Machine-learning estimates for possibly hypothetical materials (not simulated directly)

amorphous Mg52Ta48 oxide / ML-r2SCAN (remark: a learned potential made the glass) / static relative permittivity 15.3
Fm-3m NaF(100) on P-4m2 AlInAs2(001) [zincblende (100)], fit 3 / ML-r²SCAN+rVV10 with HSE06 band edges / valence-band offset (NaF minus AlInAs<sub>2</sub>) -5.10 eV
amorphous Cu55Zr27B18 oxide / ML-r²SCAN+rVV10 (remark: a learned potential made the glass) / per-atom formation energy -2.28 eV per atom
Al<sub>4</sub>ZnS<sub>7</sub> (space group No. 31) / ML-r2SCAN / conduction-band effective mass 0.53 m_0
Rh<sub>2</sub>B (space group No. 43) / ML-r2SCAN / bulk modulus B 258 GPa
amorphous Sn46Zn25In18Zr11 oxide / ML-r2SCAN (remark: a learned potential made the glass) / static relative permittivity 15.9
Ca5Te8 (space group C2/m) / ML-r2SCAN / G 14.6 GPa
K7YP2Ir2O16 (space group P4mm), neutral O vacancy, O-rich / ML-r2SCAN / formation energy 0.59 eV
KNbO<sub>3</sub>/Sr<sub>0.5</sub>Pb<sub>0.5</sub>TiO<sub>3</sub> heterojunction, strained to Ca<sub>0.5</sub>Pb<sub>0.5</sub>HfO<sub>3</sub> (001) / an ML model of a dielectric-dependent hybrid+SOC (remark: this method failed a lab check) / conduction-band offset (Sr<sub>0.5</sub>Pb<sub>0.5</sub>TiO<sub>3</sub> minus KNbO<sub>3</sub>) 0.50 eV
Pm-3m ThRh3(110) on Pa-3 FeS2(100) / ML-r²SCAN+rVV10 with HSE06 band edges (remark: this method failed a lab check) / n-type Schottky barrier 0.46 eV
SnGa<sub>2</sub>Ca<sub>3</sub>CsP<sub>7</sub> (space group No. 15) / ML-r2SCAN / heat of formation -0.79 eV per atom
NbPd<sub>3</sub>/Cd<sub>2</sub>SeTe (110) Schottky contact / ML-r2SCAN / interface energy 0.71 J/m2